Machine-learning estimates, not calculations

| Compound | Method | Remark | Interfacial work of separation [J m-2] |
|---|---|---|---|
| Immm Ti3B4(001) on P-6m2 GaSe(0001) | surrogate r²SCAN+rVV10 | this method failed a lab check: work of separation | 1.28 |
| HfGe2 (010) [Cmcm] deposited on BaZnOS (010) [Cmcm] | surrogate r²SCAN+rVV10 | this method failed a lab check: work of separation | 0.96 |
| TbMg (111) [Pm-3m] deposited on TiIr3 (110) [Pm-3m] | surrogate r²SCAN+rVV10 | - | 4.05 |
| TaSb2 (001) [C2/m] deposited on Ta5Si3 (211) [I4/mcm] | surrogate r²SCAN+rVV10 | - | 3.59 |
| NbPd3 (112) [I4/mmm] deposited on MgB7 (011) [Imma] | surrogate r²SCAN+rVV10 | this method failed a lab check: work of separation | 3.58 |
| FeRh (110) [Pm-3m] deposited on Te2O5 (100) [P2_1] | surrogate r²SCAN+rVV10 | this method failed a lab check: work of separation | 2.92 |
| Fm-3m YH2(111) on Pm-3m HoTl(100) | surrogate r²SCAN+rVV10 | - | 1.61 |
| Cu (111) [Fm-3m] deposited on Os (10-11) [P6_3/mmc] | surrogate r²SCAN+rVV10 | - | 4.54 |
| In (101) [I4/mmm] deposited on Ga4GeO8 (20-1) [C2/m] | surrogate r²SCAN+rVV10 | this method failed a lab check: work of separation | 0.62 |
| I4/mmm TaNi2(112) on F-43m InSb(110) | surrogate r²SCAN+rVV10 | this method failed a lab check: work of separation | 2.18 |
| YSi2 (10-10) [P6/mmm] deposited on Ta5B6 (111) [Cmmm] | surrogate r²SCAN+rVV10 | - | 2.92 |
| YNiBi (110) [F-43m] deposited on CuScS2 (11-20) [P3m1] | surrogate r²SCAN+rVV10 | - | 1.56 |
| TiB2 (0001) [P6/mmm] deposited on TiAl (110) [P4/mmm] | surrogate r²SCAN+rVV10 | - | 5.03 |
| Sc2O2S (0001) [P6_3/mmc] deposited on 4H SiC (0001)A | surrogate r²SCAN+rVV10 | - | 3.87 |
| Cmcm CaAg(010) on I4/mmm TiAl3(001) | surrogate r²SCAN+rVV10 | - | 1.86 |
| TaSi2 (10-10) [P6_422] deposited on LaLuO3 (100) [Pnma] | surrogate r²SCAN+rVV10 | this method failed a lab check: work of separation | 1.99 |
| Cu2SiSe3 (010) [Cc] deposited on SiGe (110) [F-43m] | surrogate r²SCAN+rVV10 | - | 1.94 |
| MgIn2S4 (100) [Fd-3m] deposited on MoO3 (100) [Pnma] | surrogate r²SCAN+rVV10 | - | 0.18 |
| ThGe (100) [Fm-3m] deposited on Mo2C (101) [Pbcn] | surrogate r²SCAN+rVV10 | - | 2.87 |
| Cmcm NbB(001) on Cmce LaOS(201) | surrogate r²SCAN+rVV10 | this method failed a lab check: work of separation | 2.02 |
| ScS (100) [Fm-3m] deposited on Co (100) [Fm-3m] | surrogate r²SCAN+rVV10 | - | 2.11 |
| Fe (110)/BaO (110) stack | surrogate r²SCAN+rVV10 | this method failed a lab check: a work of adhesion's change between two substrates | 1.27 |
| Pnma YScO3(100) on P42/mnm CoF2(100) | surrogate r²SCAN+rVV10 | - | 1.74 |
| Ca (111)/graphite-type C (0001) stack | surrogate r²SCAN+rVV10 | this method failed its lab check | 0.73 |
| ZrRu (111) [Pm-3m] deposited on W2C (010) [Pbcn] | surrogate r²SCAN+rVV10 | - | 5.02 |
| LaPd3 (111) [Pm-3m] deposited on ZnFe2O4 (111) [Fd-3m] | surrogate r²SCAN+rVV10 | this method failed a lab check: work of separation | 2.57 |
| P-3m1 ZrTe2(0001) on P42/mmc PtS(101) | surrogate r²SCAN+rVV10 | this method failed a lab check: work of separation | 0.37 |
| RuAl (110) [Pm-3m] deposited on Ti3AlC (100) [Pm-3m] | surrogate r²SCAN+rVV10 | - | 4.23 |
| AgBr (100) [Fm-3m] deposited on CaNb2O4 (100) [Pbcm] | surrogate r²SCAN+rVV10 | - | 1.05 |
| Sn (100) [I4_1/amd] deposited on AgTcO4 (101) [I4_1/a] | surrogate r²SCAN+rVV10 | this method failed a lab check: work of separation | 0.78 |
| ScAs (100) [Fm-3m] deposited on BaMoO4 (001) [I4_1/a] | surrogate r²SCAN+rVV10 | this method failed a lab check: work of separation | 1.19 |
| P21/c Sr2B2O5(001) on R-3 Ba2BiSbO6(11-20) | surrogate r²SCAN+rVV10 | - | 0.71 |